Rough figures, taken from calculations and perturbed at random.

Approximate hybrid DFT (HSE06) valence band step from Si<sub>0.25</sub>Ge<sub>0.75</sub> to Ge for the interface of Ge on Si0.25Ge0.75(001) (remark: the alloy is an ordered stand-in): 0.3 eV.
Applied to Nb migration by the vacancy mechanism in Rh (Fm-3m, fcc, on Rh's site, paired with a vacancy of Rh), approximate DFT (r2SCAN) gives the formation energy of a vacancy as about 1.69 eV.
Property: E<sub>b</sub> for O<sub>i</sub><sup>×</sup> + O<sub>i</sub><sup>×</sup> ⇌ (O<sub>i</sub>–O<sub>i</sub>)<sup>×</sup> (isolated defects minus complex); system: an O–O defect pair (O<sub>i</sub>–O<sub>i</sub>) in low quartz (silicon(IV) oxide); approximate DFT (r2SCAN) value: 1.98 eV.
The value we adopt for the approximate DFT (r2SCAN) energy barrier for migration within the (0 0 1) plane of Co hopping between interstitial positions in wurtzite aluminium nitride (neutral charge state, unpaired electrons: 1) (remark: The lowest form's or the saddle's largest moves, in the smaller cell and then in HSE06, add up to over 0.8 Å, so HSE06's value is less sure) is 0.5 eV.
System: Si-site Se at the junction of amorphous Ti<sub>0.50</sub>(Si,Ge)0.50 with Si<sub>0.5</sub>Ge<sub>0.5</sub> (wide sample no. 1, plane 1, site no. 1, local environment: 2 Ge, 2 Si); functional: approximate HSE06 with spin–orbit coupling; segregation energy with respect to a bulk site: about -2.1 eV.
Evaluating the energy barrier for migration along [0 0 1] for Pt hopping between interstitial positions in orthorhombic disilicon dinitride oxide (neutral charge state) with approximate DFT (r2SCAN) gives 0.48 eV.
Result for S in place of As or P at the interface of In0.5Al0.5As on InP(001) (1.43×10¹⁴ per cm²), approximate hybrid DFT (HSE06) level, impurity transfer energy from bulk InP to bulk In<sub>0.5</sub>Al<sub>0.5</sub>As: 0.13 eV.
Next is the In<sub>0.25</sub>Ga<sub>0.75</sub>As/GaAs(001) interface, where approximate hybrid DFT (HSE06) puts the valence band step from GaAs to In<sub>0.25</sub>Ga<sub>0.75</sub>As at about 0.02 eV.
Density functional theory with approximate HSE06 with spin–orbit coupling puts the conduction band step from InAs<sub>0.9375</sub>Sb<sub>0.0625</sub> to AlAs<sub>0.125</sub>Sb<sub>0.875</sub> for InAs0.9375Sb0.0625/AlAs0.125Sb0.875 on InAs(001) at 1.3 eV.
The approximate r2SCAN+rVV10 with HSE06 band edges functional places the valence band step from PtSeTe to HfSSe for a bilayer with PtSeTe on top of HfSSe (remark: unreliable, as it has next to no gap; this method failed a lab check: barrier for holes) at -1.4 eV.
For Se replacing P at the interface between In<sub>0.5</sub>Al<sub>0.5</sub>P and the In<sub>0.5</sub>Ga<sub>0.5</sub>P(001) substrate (0.78 × 10¹⁴ atoms per square centimeter), the interface segregation energy with respect to a bulk-like site in In<sub>0.5</sub>Ga<sub>0.5</sub>P expected from approximate DFT (r2SCAN) is about 0.04 eV.
System: the boron impurity occupying silicon site 2 in plane 2, surrounded by 4 Si, at an amorphous Ni<sub>0.50</sub>Si<sub>0.50</sub> contact on silicon (sample 3); functional: approximate r2SCAN (VASP, relaxed); n-SBH change: about 0.4 eV.
The entry for In in place of Si at the interface of GaP on Si(001) (1.69×10¹⁴ per cm²) records the approximate hybrid DFT (HSE06) E<sub>seg</sub> (from bulk Si) as -0.86 eV.
Approximate DFT (r2SCAN) | Si<sub>0.75</sub>Ge<sub>0.25</sub> on (110) Si with Ga substitution for either Ge or Si at the interface (1.19 × 10¹⁴ atoms per square centimeter) (remark: the alloy is an ordered stand-in) | ΔE vs. main interface site (Si site, Si<sub>0.75</sub>Ge<sub>0.25</sub> atomic layer 1) | about 0.03 eV
The approximate r2SCAN+rVV10 with HSE06 band edges prediction for the conduction band step from Bi<sub>2</sub>Se<sub>3</sub> to MoSeTe of a bilayer with MoSeTe on top of Bi<sub>2</sub>Se<sub>3</sub> (remark: unreliable, as it has next to no gap) is 1.59 eV.
